Estimates for ideal, clean interfaces

ML-predicted r²SCAN+rVV10 predicts that cubic ScS (100) grown on cubic Nb3Ge (100) has an interfacial work of separation of 2.03 J/m^2.

ML-predicted r²SCAN+rVV10 predicts that tetragonal Bi2O2Te (103) grown on cubic TlBr (110) has an interfacial work of separation of 0.44 J/m^2.

ML-predicted r²SCAN+rVV10 gives tetragonal HfH2 (112) grown on hexagonal VP (10-10) an interfacial work of separation of 2.43 J/m^2.

ML-predicted r²SCAN+rVV10 predicts that tetragonal Sn (100) grown on hexagonal PbI2 (0001) [4H polytype] (remark: this method failed a lab check: work of separation) has an interfacial work of separation of 0.24 J/m^2.

ML-predicted r²SCAN+rVV10 gives orthorhombic FeAl3Si2 (001) grown on cubic NbIr3 (100) an interfacial work of separation of 5.49 J/m^2.

ML-predicted r²SCAN+rVV10 predicts that orthorhombic Ag5SbS4 (110) grown on rhombohedral RbLaS2 (0001) has an interfacial work of separation of 0.32 J/m^2.

ML-predicted r²SCAN+rVV10 predicts that hexagonal Tb (0001) grown on trigonal PtSe2 (0001) has an interfacial work of separation of 2.44 J/m^2.

ML-predicted r²SCAN+rVV10 gives monoclinic Nb2Se (001) grown on cubic SrF2 (111) (remark: this method failed a lab check: work of separation) an interfacial work of separation of 0.56 J/m^2.

ML-predicted r²SCAN+rVV10 predicts that W (100) [Pm-3n] grown on orthorhombic TiSi (210) has an interfacial work of separation of 4.61 J/m^2.

ML-predicted r²SCAN+rVV10 gives cubic NbRh3 (100) grown on hexagonal WS2 (0001) (remark: this method failed a lab check: work of separation) an interfacial work of separation of 1.67 J/m^2.

ML-predicted r²SCAN+rVV10 gives rhombohedral RbHoO2 (10-14) grown on TiO2 (101) [I41/amd] an interfacial work of separation of 1 J/m^2.

ML-predicted r²SCAN+rVV10 predicts that trigonal Ta2C (0001) grown on tetragonal V3B2 (110) has an interfacial work of separation of 5.94 J/m^2.

ML-predicted r²SCAN+rVV10 predicts that cubic YAg (100) grown on orthorhombic YScO3 (100) (remark: this method failed a lab check: work of separation) has an interfacial work of separation of 1.84 J/m^2.

ML-predicted r²SCAN+rVV10 gives tetragonal V8N (100) grown on cubic Cs2ZrCl6 (110) (remark: this method failed a lab check: work of separation) an interfacial work of separation of 0.85 J/m^2.

ML-predicted r²SCAN+rVV10 predicts that hexagonal YSi2 (11-20) grown on orthorhombic IrSi (010) has an interfacial work of separation of 2.61 J/m^2.

ML-predicted r²SCAN+rVV10 gives cubic Co2FeAl (111) grown on trigonal Ag2F (01-11) an interfacial work of separation of 2.29 J/m^2.

ML-predicted r²SCAN+rVV10 predicts that tetragonal TaNi2 (001) grown on tetragonal Y2BiO2 (001) has an interfacial work of separation of 2.93 J/m^2.

ML-predicted r²SCAN+rVV10 predicts that cubic TiRu (100) grown on TiO2 (101) [P42/mnm] (remark: this method failed a lab check: work of separation) has an interfacial work of separation of 3.28 J/m^2.

ML-predicted r²SCAN+rVV10 gives hexagonal Pt2B (10-10) grown on cubic LiI (110) (remark: this method failed a lab check: work of separation) an interfacial work of separation of 0.64 J/m^2.

ML-predicted r²SCAN+rVV10 gives cubic Rb2SnCl6 (111) grown on monoclinic V2O5 (001) an interfacial work of separation of 0.2 J/m^2.

ML-predicted r²SCAN+rVV10 predicts that hexagonal WN (10-10) grown on cubic LaNi2 (100) has an interfacial work of separation of 2.59 J/m^2.

ML-predicted r²SCAN+rVV10 predicts that P63/mmc Zr(10-11) on P4/mbm Hf3Si2(111) has an interfacial work of separation of 3.97 J/m^2.

ML-predicted r²SCAN+rVV10 predicts that orthorhombic FeAl3Si2 (110) grown on cubic Ni3Si (111) has an interfacial work of separation of 3.61 J/m^2.

ML-predicted r²SCAN+rVV10 gives cubic ThSe (100) grown on cubic ZnRh2O4 (100) (remark: this method failed a lab check: work of separation) an interfacial work of separation of 5.05 J/m^2.